formula & symmetry & system & method & remark & result \\
\hline
4H-SiC(000-1)/Pd2As interface & - & - & ML-r2SCAN with HSE06 band edges & this method failed a lab check & electron barrier height 1.1 eV \\
Ga33Si5Se27S35 glass (at.%) & - & - & ML-r2SCAN+D3 & a learned potential made the glass & energy of formation -0.6 eV per atom \\
GaSnSbO6 & Cc & - & ML-r2SCAN meta-GGA & - & conduction-band effective mass 0.24 mₑ \\
Ti0.6Y0.4O1.8–Ge interface & - & - & ML-r2SCAN with hybrid band edges, after melting in r2SCAN & this method failed a lab check & conduction band offset (Ti0.6Y0.4O1.8 relative to Ge) 1.7 eV \\
ZrZn2Rh(110) surface & Pmma, #51 & - & ML-r2SCAN meta-GGA & - & WF 4.1 eV \\
amorphous Hf86W14 oxide & - & - & ML-r2SCAN+rVV10 & a learned potential made the glass & gravimetric density 8.8 g/cm^3 \\
Ag6Zn3Si5Te12 & R3, #146 & - & ML-r2SCAN meta-GGA & - & estimated band gap 1.1 eV \\
Na7Lu7In3GaTe18 & C2/m, #12 & - & ML-r2SCAN meta-GGA & - & modulus of rigidity (G) 21 GPa \\
Ba5Ga6O14 & Cmc2_1, #36 & - & ML-HSE06 hybrid DFT & - & estimated band gap 4.6 eV \\
crystalline WAlC2 electrode on Al2O3, with 7 interfacial O atoms per nm² & - & - & ML-r2SCAN meta-GGA & a learned potential made the glass; this method failed a lab check & gate electrode EWF 4.5 eV \\
GeFeIr & Imma & neutral Fe vacancy, Fe-rich & ML-r2SCAN meta-GGA & - & E_f 0.8 eV \\
(Al2O3)0.818(HfO2)0.109(BaO)0.073 glass & - & - & ML-r2SCAN with HSE06's shift & a learned potential made the glass; this method failed a lab check & estimated Tauc band gap 5.8 eV \\